Estimates, from a fitted model

For each compound: ML-estimated coefficient of thermal conductivity [W/(cm K)]; ML-estimated shear modulus [GPa]; ML-estimated volume per atom [Å³]; ML-estimated Young modulus [GPa]
Cu1 Ir1 Se4 Zn1: 0.0182, 29.9, 20.1, 79
Rb3Ce2SmV2Sb8: 0.0102, 17.5, 32.4, 44
H1 O1 Re1 Se1: 0.0382, 23.7, 14.59, 60
BaFe1.8Co0.2As2: 0.0202, 40.2, 20.5, 100
RbLi2As: 0.0243, 13.8, 24.6, 34
KBr0.34Cl0.66: 0.0336, 8.9, 32.6, 22
Cu1 In2 Te4: 0.0197, 16.4, 31.7, 42
Cs2 I6 Os1: 0.0052, 5.3, 41.4, 14
Ag1 Au1 S2: 0.0112, 13.1, 20.1, 34
Ca2 Cr3 F7 O3: 0.0260, 58, 12.06, 140
Al2 As4 Ba3: 0.0123, 24.6, 29.7, 61
Y1.75La0.25ReO5: 0.0299, 73, 13.00, 190
Pb1 S4 Sr2: 0.0096, 20.8, 26.3, 52
Tm4Co6Cu3S18: 0.0183, 39.4, 17.35, 100
Ge1 H3 Na3 O5: 0.0236, 19.1, 11.49, 49
TlAs: 0.0390, 20.2, 28.5, 51
Ag1 Al1 Te4 Zn2: 0.0183, 20.5, 28.8, 54
P2Au: 0.0269, 41.3, 18.55, 110
Ca0.98Mg0.02O (Fm-3m): 0.184, 80, 13.79, 190
C2 Mg1 O6 Sr1: 0.0314, 40.4, 11.31, 100
Fe2Se3: 0.0304, 18.4, 18.20, 47
Mg0.1Cu0.4Zn0.5Al1.5Fe0.5O4: 0.058, 89, 9.68, 240
Nd0.4La1.6Zr2O7: 0.0156, 82, 14.20, 210
Ca2 Ru1 S4: 0.0191, 25.1, 21.3, 68
Ba3Ti2S7: 0.00498, 24.7, 24.8, 62
Sm1.9Tb0.1O3: 0.0274, 59, 15.67, 150
Mg1.2Mo0.799O4Tm0.001: 0.0324, 33.5, 13.83, 90
Ag1 Rb2 Se4 Ta1: 0.0065, 6.8, 32.6, 18
As12 Ca14 Ge3 (R3): 0.0171, 30.1, 25.3, 73
Nd1 Sb1 Si1: 0.109, 44.8, 24.5, 110
Si0.9Sn0.1: 0.218, 55, 21.2, 130
C2 K1 La1 O6: 0.0171, 26.7, 13.37, 67